Surrogate-model predictions for possibly hypothetical materials:

Calculations on Sc<sub>2</sub>Mn<sub>2</sub>S<sub>5</sub> (space group P2/m) with ML-r²SCAN yield an electronic permittivity by r2SCAN of 7.64.

With ML-HSE, we obtain for ZnZr<sub>3</sub>O<sub>4</sub>F<sub>6</sub> (space group Fm-3m) an electronic permittivity of 3.50.

Calculations on Lu2TeS2 (space group P21) with ML-r²SCAN yield an electronic permittivity of 6.77.

With ML-PBEsol+U, we obtain for InMgF<sub>6</sub> (space group R-3) an electronic permittivity of 2.60.

With ML-r2SCAN and r2SCAN+rVV10, we obtain for Sc<sub>2</sub>Mg<sub>2</sub>Te<sub>5</sub> (space group C2/m) an electronic permittivity of 9.7.

Calculations on PuBaSeS<sub>2</sub> (space group Pm) with ML-r²SCAN yield an electronic permittivity by r2SCAN of 7.82.

Calculations on Cs4Na4LiPb2Br17 (space group Pnma) with ML-r2SCAN and r2SCAN+rVV10 yield an electronic permittivity of 3.77.

Calculations on Ni<sub>2</sub>MgSeO<sub>6</sub> (space group Cm) with ML-r2SCAN+U and HSE06 yield an electronic permittivity of 3.73.

With ML-r2SCAN+U and HSE06, we obtain for YCuFeO<sub>6</sub> (space group C2) an electronic permittivity of 6.09.

With ML-r2SCAN+U and HSE06, we obtain for CrGdF<sub>6</sub> (space group R-3) an electronic permittivity of 2.20.

Calculations on TaSn<sub>2</sub>ScO<sub>8</sub> (space group Immm) with ML-PBE0 yield an electronic permittivity of 4.07.

Calculations on Sc6AlGaS6O6 (space group Cmc21) with ML-r²SCAN yield an electronic permittivity by r2SCAN of 6.00.

With ML-r2SCAN and r2SCAN+rVV10, we obtain for Bi2CaSe4 (space group R-3m) an electronic permittivity of 10.6.

Calculations on Ga<sub>3</sub>Ag<sub>4</sub>Si<sub>3</sub>O<sub>12</sub>Cl (space group P-43n) with ML-r²SCAN yield an electronic permittivity of 2.91.

With ML-HSE, we obtain for V<sub>2</sub>Lu<sub>2</sub>O<sub>7</sub> (space group P1) an electronic permittivity of 4.83.

With ML-r²SCAN, we obtain for NbGaMg<sub>2</sub>O<sub>6</sub> (space group Fm-3m) an electronic permittivity by r2SCAN of 4.48.

With ML-r²SCAN, we obtain for Ag2VO2(PO4) (space group P-1) an electronic permittivity of 4.52.

Calculations on AgAlS<sub>2</sub> (space group P1) with ML-HSE yield an electronic permittivity of 5.07.

Calculations on Mo<sub>2</sub>Cs<sub>3</sub>O<sub>8</sub> (space group C2/m) with ML-r2SCAN+U and HSE06 yield an electronic permittivity of 2.74.

Calculations on Ti<sub>2</sub>Ta<sub>2</sub>Mg<sub>3</sub>Li<sub>8</sub>O<sub>16</sub> (space group P-1) with ML-HSE yield an electronic permittivity of 3.70.

With ML-HSE, we obtain for Be<sub>3</sub>Ac<sub>4</sub>O<sub>9</sub> (space group P2/m) an electronic permittivity of 3.72.

With ML-r²SCAN, we obtain for Ta<sub>3</sub>As<sub>6</sub>PO<sub>25</sub> (space group Pca2<sub>1</sub>) an electronic permittivity of 3.24.

With ML-HSE06, on the structure from r2SCAN+U, we obtain for TiMnNb2O8 (space group I41md) an electronic permittivity in HSE06 of 5.53.

With ML-r2SCAN and r2SCAN+rVV10, we obtain for Rb2MoO2S2 (space group P1) an electronic permittivity of 3.30.

With ML-r²SCAN, we obtain for TlAcTa2O7 (space group P4/mmm) an electronic permittivity by r2SCAN of 4.71.

With ML-r²SCAN, we obtain for WTe<sub>2</sub>O<sub>7</sub> (space group Pmn2<sub>1</sub>) an electronic permittivity by r2SCAN of 4.35.

Calculations on InCoF<sub>6</sub> (space group R-3) with ML-r2SCAN+U and HSE06 yield an electronic permittivity of 2.50.

Calculations on AuSnTaRb<sub>3</sub>NO<sub>3</sub> (space group P-1) with ML-r²SCAN yield an electronic permittivity by r2SCAN of 4.09.

Calculations on Ba<sub>2</sub>B<sub>5</sub>O<sub>9</sub>I·H<sub>2</sub>O (space group P1) with ML-r²SCAN yield an electronic permittivity of 3.03.

With ML-HSE, we obtain for NbHfBaKO<sub>6</sub> (space group F-43m) an electronic permittivity of 4.48.

With ML-r²SCAN, we obtain for RaK<sub>2</sub>Si<sub>2</sub>O<sub>6</sub> (space group P2<sub>1</sub>) an electronic permittivity by r2SCAN of 2.60.

With ML-r2SCAN and r2SCAN+rVV10, we obtain for C<sub>16</sub>H<sub>20</sub>N<sub>6</sub>O<sub>8</sub>Zn (space group P-1) an electronic permittivity of 2.87.